{"compound": "Ca3Rh2Ag", "space_group": "P4/mmm", "method": "ML-DFT (r2SCAN)", "Fermi velocity vF (rms) [×10⁵ m/s]": 6.77}
{"compound": "MgRh3Ga", "space_group": "Cmcm", "method": "ML-DFT (r2SCAN)", "Im ε_inter at ħω = 0.75 eV": 53}
{"compound": "triclinic F₁₁N₃O₁₅Sb₂Si₄", "space_group": "#1", "method": "ML-DFT (r2SCAN)", "cohesive energy per atom [eV/atom]": 4.54}
{"compound": "Co₄Fe₇₂P₂₀Si₄ amorphous alloy", "method": "ML-DFT (r2SCAN)", "remark": "a learned potential made the glass", "CN_avg": 12.1}